A machine-learned model estimated all of the following values to approximate the stated functional; they are not calculations or measurements. Some random noise has been added.

With the estimated r2SCAN functional, the relaxed separation work (lower of the values for leaving the impurity on the film or on the substrate) for the TiN(001)/rock salt-type TaN(110) interface with 3.7 S atoms per square nanometre (remark: not checked against measurements) works out to 0.3 J/m².
For the Sn(100)/β-gallia-type Ga2O3(100) junction incorporating 7.3 O atoms per square nanometre (remark: not checked against measurements), estimated r2SCAN gives the interfacial work of separation as 0.23 J/m2.
If you need the work of adhesion (energy per area to part the interface into relaxed surfaces, leaving the impurity where the energy is lower) for the Pd(001)/tugarinovite-type MoO2(100) stack with Cl at an areal density of 12.8 nm^-2 between the layers (remark: not checked against measurements), estimated r2SCAN gives 1.67 J/m2.
Evaluating the pair binding energy (neutral charge states, negative if unbound) for an interstitial Ti atom and the Sr_Ti substitutional defect on neighbouring sites in anatase TiO2 with estimated HSE06 gives 4.8 eV.
Method: estimated r2SCAN; property: bulk-to-interface segregation energy; structure: the Hf3Ge2 (U3Si2 type)/Ge(110) interface with a single S atom replacing Ge (remark: an idealized interface); value: -3.49 eV.
The interstitial detachment energy (cost of moving the added interstitial far from the cluster, all species neutral) that estimated HSE06 assigns to one Al atom in an interstitial position attached to a cluster of three Se substituted next to a vacancy in Ge is 2.7 eV.
As for the Ni(001)-on-TiO2-ended BaTiO3(001) (cubic perovskite structure) interface carrying 7.6e14 atoms/cm² of P (remark: this method failed a lab check: a work of adhesion's change between two substrates), the relaxed separation work (lower of the values for leaving the impurity on the film or on the substrate) with estimated r2SCAN+rVV10 comes out at 0.8 J/m2.
Within estimated r2SCAN, the interfacial work of separation for Bi(0001) on NiSi2(110) (fluorite structure) with Cl at a dose of 7.3e14 cm^-2 where the two meet (remark: not checked against measurements) comes to 0.0 J/m².
According to estimated HSE06, the neutral complex binding energy for Pt on the Ca sublattice paired with Ba occupying one Ca site at nearest-neighbour distance in CaF2 (Fm-3m) equals 1.2 eV.
